Within ML-r²SCAN+rVV10, LaAlO$_3$(01$\bar{1}$2) [R$\bar{3}$c]/KNiF$_3$(100) [Pm$\bar{3}$m] is found to have an interfacial dipole shift of -1.2 eV.